Mn3 O24 Te5 Ti5 Zn3 (#1) was studied in ML-r²SCAN+U shifted to the HSE06 gap, where its efficiency of an ideal solar cell 0.5 μm thick by direct absorption equals 8 %.
Within ML-r²SCAN+rVV10 shifted to the HSE06 gap, Ca2 S6 Tl2 U1 (#12) is found to have an efficiency of an ideal solar cell 0.5 μm thick by direct absorption of 10 %.
Within ML-r²SCAN+rVV10 shifted to the HSE06 gap, C2H5Li2NO6Te (#33) is found to have an efficiency of an ideal solar cell 0.5 μm thick by direct absorption of 0 %.
Within ML-r²SCAN shifted to the HSE06 gap, Sr2ZnGe2O7 melilite is found to have an efficiency of an ideal solar cell 0.5 μm thick by direct absorption of 0 %.
Ba2 Cd1 Mg1 O2 Te2 (#156) was studied in ML-r²SCAN+rVV10 shifted to the HSE06 gap, where its efficiency of an ideal solar cell 0.5 μm thick by direct absorption equals 6 %.
Within ML-r²SCAN+rVV10 shifted to the HSE06 gap, FrTlMgCl6 (P312) is found to have an efficiency of an ideal solar cell 0.5 μm thick by direct absorption of 0 %.
F6 Ge1 Zn1 (#163) was studied in ML-r²SCAN shifted to the HSE06 gap, where its efficiency of an ideal solar cell 0.5 μm thick by direct absorption equals 0 %.
Within ML-r²SCAN+rVV10 shifted to the HSE06 gap, C6H6CeNO8W (#2) is found to have an efficiency of an ideal solar cell 0.5 μm thick by direct absorption of 7 %.
Within ML-r²SCAN+rVV10 shifted to the HSE06 gap, Ac1 Ce1 Rb2 Se4 (#10) is found to have an efficiency of an ideal solar cell 0.5 μm thick by direct absorption of 1 %.
Within ML-r²SCAN+rVV10 shifted to the HSE06 gap, As5 I1 Mg8 (#82) is found to have an efficiency of an ideal solar cell 0.5 μm thick by direct absorption of 12 %.
CdPtTeO6 (C2/c) was studied in ML-r²SCAN shifted to the HSE06 gap, where its efficiency of an ideal solar cell 0.5 μm thick by direct absorption equals 1 %.
Within ML-r²SCAN shifted to the HSE06 gap, Co1 Cr2 S3 Se1 (#44) is found to have an efficiency of an ideal solar cell 0.5 μm thick by direct absorption of 21 %.
F6 K3 Ti1 (#2) was studied in ML-r²SCAN+U shifted to the HSE06 gap, where its efficiency of an ideal solar cell 0.5 μm thick by direct absorption equals 0 %.
Within ML-r²SCAN+U+rVV10 shifted to the HSE06 gap, Ba4 Br1 Ca2 Cl2 In3 O9 (#14) is found to have an efficiency of an ideal solar cell 0.5 μm thick by direct absorption of 0 %.
Within ML-r²SCAN shifted to the HSE06 gap, Hf1 O13 Pb4 Sb2 (#58) is found to have an efficiency of an ideal solar cell 0.5 μm thick by direct absorption of 9 %.
Gd1 Nb2 O8 Rb3 (#164) was studied in ML-r²SCAN shifted to the HSE06 gap, where its efficiency of an ideal solar cell 0.5 μm thick by direct absorption equals 0 %.
N12 Rb2 Zn1 (#29) was studied in ML-r²SCAN shifted to the HSE06 gap, where its efficiency of an ideal solar cell 0.5 μm thick by direct absorption equals 0 %.
Cd1 Nb2 O6 (#150) was studied in ML-r²SCAN+U shifted to the HSE06 gap, where its efficiency of an ideal solar cell 0.5 μm thick by direct absorption equals 0 %.
Within ML-r²SCAN shifted to the HSE06 gap, O10 Rb2 W3 (#15) is found to have an efficiency of an ideal solar cell 0.5 μm thick by direct absorption of 0 %.
Within ML-r²SCAN+rVV10 shifted to the HSE06 gap, Br1 Np1 Te1 (#59) is found to have an efficiency of an ideal solar cell 0.5 μm thick by direct absorption of 18 %.
Ag1 F8 Mg3 (#12) was studied in ML-r²SCAN+rVV10 shifted to the HSE06 gap, where its efficiency of an ideal solar cell 0.5 μm thick by direct absorption equals 5 %.
C5H9Ag5S (P21/c) was studied in ML-r²SCAN+rVV10 shifted to the HSE06 gap, where its efficiency of an ideal solar cell 0.5 μm thick by direct absorption equals 4 %.
Within ML-r²SCAN shifted to the HSE06 gap, LiY(HfN2)2 (P21/m) is found to have an efficiency of an ideal solar cell 0.5 μm thick by direct absorption of 13 %.
O3 Os1 Sr1 (#11) was studied in ML-r²SCAN shifted to the HSE06 gap, where its efficiency of an ideal solar cell 0.5 μm thick by direct absorption equals 17 %.
NaGePbBrO6 (P-1) was studied in ML-r²SCAN shifted to the HSE06 gap, where its efficiency of an ideal solar cell 0.5 μm thick by direct absorption equals 0 %.
Rb2Li2ZrS4 (P42/mcm) was studied in ML-r²SCAN+rVV10 shifted to the HSE06 gap, where its efficiency of an ideal solar cell 0.5 μm thick by direct absorption equals 0 %.
F1 Na1 S1 Sr1 (#129) was studied in ML-r²SCAN shifted to the HSE06 gap, where its efficiency of an ideal solar cell 0.5 μm thick by direct absorption equals 0 %.
Within ML-r²SCAN+rVV10 shifted to the HSE06 gap, Ag1 Ba1 S2 Sc1 Te1 (#2) is found to have an efficiency of an ideal solar cell 0.5 μm thick by direct absorption of 17 %.
Within ML-r²SCAN shifted to the HSE06 gap with spin–orbit coupling, H34C25N5 (#4) is found to have an efficiency of an ideal solar cell 0.5 μm thick by direct absorption of 9 %.
As1 Na3 (#191) was studied in ML-r²SCAN shifted to the HSE06 gap, where its efficiency of an ideal solar cell 0.5 μm thick by direct absorption equals 24 %.
Within ML-r²SCAN shifted to the HSE06 gap, Ba4Y4CuTe2S2O21 (C2/c) is found to have an efficiency of an ideal solar cell 0.5 μm thick by direct absorption of 0 %.
Within ML-r²SCAN shifted to the HSE06 gap, Eu1 Nb2 O8 Rb3 (#164) is found to have an efficiency of an ideal solar cell 0.5 μm thick by direct absorption of 0 %.